* MnSn6B4S17 (Pmn21): ML-r²SCAN Fröhlich coupling constant α for holes 2.04
* YSb3S6 (P21/m): ML-r²SCAN+rVV10 and r²SCAN Fröhlich coupling constant α for holes 1.74
* Sr7Hf4Ta2O20 (Pnn2): ML-r²SCAN Fröhlich coupling constant α for holes 5.2
* RbTbS2 (R-3m): ML-r²SCAN+rVV10 and r²SCAN Fröhlich coupling constant α for holes 2.35
* monoclinic GaNbMoO₇ (P2₁/c): ML-r²SCAN Fröhlich coupling constant α for holes 5.4
* SrW2O5(TeO3)2 (P-1): ML-r²SCAN+rVV10 and r²SCAN Fröhlich coupling constant α for holes 5.1
* triclinic HoBO₃ (P1̄): ML-r²SCAN Fröhlich coupling constant α for holes 5.8
* triclinic Rb₃Sc₃TiTe₆S₂ (P1̄): ML-r²SCAN+rVV10 and r²SCAN Fröhlich coupling constant α for holes 1.25
* monoclinic Ba₁₅FeTeAs₁₀ (P2₁): ML-r²SCAN+rVV10 and r²SCAN Fröhlich coupling constant α for holes 2.47
* orthorhombic SrB₅S₇F₃ (Cmc2₁): ML-r²SCAN Fröhlich coupling constant α for holes 2.55
* orthorhombic Ca₃MgTe₄ (Cmmm): ML-r²SCAN+rVV10 and r²SCAN Fröhlich coupling constant α for holes 1.42
* rhombohedral PtSnO (R32): ML-r²SCAN Fröhlich coupling constant α for holes 0.53
* Sc4N2O3 (C2/m): ML-r²SCAN Fröhlich coupling constant α for holes 1.71
* monoclinic InSe₂ (C2/m): ML-r²SCAN+rVV10 and r²SCAN Fröhlich coupling constant α for holes 0.92
* Ga2SiS (I-42d): ML-r²SCAN Fröhlich coupling constant α for holes 0.41
* monoclinic CsCu₂IH₂ (P2₁/m): ML-r²SCAN+rVV10 and r²SCAN Fröhlich coupling constant α for holes 4.2
* Li2MgSnTe4 (I-42m): ML-r²SCAN+rVV10 and r²SCAN Fröhlich coupling constant α for holes 0.75
* triclinic TlAgBeF₄ (P1̄): ML-r²SCAN Fröhlich coupling constant α for holes 14.0
* NaCd2GaTe4 (I-42m): ML-r²SCAN+rVV10 and r²SCAN Fröhlich coupling constant α for holes 0.82
* orthorhombic Ca₆Ge₂Si (Immm): ML-r²SCAN Fröhlich coupling constant α for holes 1.05
* cubic ordered CaSb₀.₁₂₅As₀.₈₇₅ (F4̄3m): ML-r²SCAN Fröhlich coupling constant α for holes 1.41
* orthorhombic Ra₂SnTe₃ (Immm): ML-r²SCAN+rVV10 and r²SCAN Fröhlich coupling constant α for holes 2.83
* triclinic HfTiMo₄O₁₆ (P1̄): ML-r²SCAN+rVV10 and r²SCAN Fröhlich coupling constant α for holes 5.6
* tetragonal Cs₆WN₄ (P4₂/nmc): ML-r²SCAN Fröhlich coupling constant α for holes 4.6
* rhombohedral Zn₃InAlO₆ (R3m): ML-r²SCAN Fröhlich coupling constant α for holes 4.0
* monoclinic Ni₂Ga₂GeO₇ (P2₁): ML-r²SCAN Fröhlich coupling constant α for holes 5.0
* monoclinic Be₇H₁₆ (Cc): ML-r²SCAN+rVV10 and r²SCAN Fröhlich coupling constant α for holes 2.81
* orthorhombic CdZn₄O₄Se (Imm2): ML-r²SCAN+rVV10 and r²SCAN Fröhlich coupling constant α for holes 1.58
* PbBaSe2 (R-3m): ML-r²SCAN+rVV10 and r²SCAN Fröhlich coupling constant α for holes 2.24
* CaNa2S2 (P-3m1): ML-r²SCAN Fröhlich coupling constant α for holes 3.00
* SrTb2PtO5 (P4/mbm): ML-r²SCAN Fröhlich coupling constant α for holes 4.6
* orthorhombic Sb₂SO₆ (P2₁2₁2): ML-r²SCAN+rVV10 and r²SCAN Fröhlich coupling constant α for holes 5.4